Estimated by a model fitted to DFT

Calculations on Sr on Zr's site next to Zn on Zr's site in monoclinic ZrO2 in P21/c with ML-estimated hybrid DFT (HSE06) (remark: shallow levels aren't counted) yield a (0/1-) acceptor level above the valence band of 1.11 eV.

Calculations on As on O's site next to Be on In's site in InGaZnO4 in P2/m (an ordered alloy) with ML-hybrid DFT (HSE06) (remark: shallow levels aren't counted) yield a (5+/4+) transition level above the valence band of 0.16 eV.

With ML-hybrid DFT (HSE06), we obtain for a Cr interstitial defect paired with Si substituting for S (Cr<sub>i</sub>–Si<sub>S</sub>) in sphalerite (zinc sulfide) (remark: shallow levels aren't counted) a (0/1-) acceptor level above the valence band of 2.25 eV.

With ML-predicted hybrid DFT (HSE06), we obtain for Ga on C's site next to Sc on Si's site in 4H-SiC in P63mc (remark: shallow levels aren't counted) a (1-/2-) double acceptor level above the valence band of 2.27 eV.